Estimated by a model fitted to DFT

{"formula": "InGaZnO4", "sg": "P2/m", "case": "Ge on In's site next to Sn on Zn's site, an ordered alloy", "xc": "estimated hybrid DFT (HSE06)", "remark": "shallow levels aren't counted", "E(+/2+) - E_VBM [eV]": 2.86}
{"formula": "m-HfO2", "case": "N-Y pair (N_{i}–Y_{Hf})", "xc": "estimated hybrid DFT (HSE06)", "remark": "shallow levels aren't counted", "E(0/+) - E_VBM [eV]": 2.21}
{"formula": "4H-SiC", "case": "F-As pair (F_{C}–As_{C})", "xc": "ML-hybrid DFT (HSE06)", "remark": "shallow levels aren't counted", "E(2+/4+) - E_VBM [eV]": 0.28}
{"formula": "α-Al2O3", "case": "N-Fe pair (N_{i}–Fe_{i})", "xc": "ML-estimated hybrid DFT (HSE06)", "remark": "shallow levels aren't counted", "E(4+/5+) - E_VBM [eV]": 0.58}
{"formula": "GaN", "case": "W-P pair (W_{Ga}–P_{Ga})", "xc": "ML-estimated hybrid DFT (HSE06)", "remark": "shallow levels aren't counted", "E(0/+) - E_VBM [eV]": 3.02}
{"formula": "rutile (TiO2)", "case": "H-C pair (H_{i}–C_{O})", "xc": "ML-predicted hybrid DFT (HSE06)", "remark": "shallow levels aren't counted", "E(3+/5+) - E_VBM [eV]": 2.47}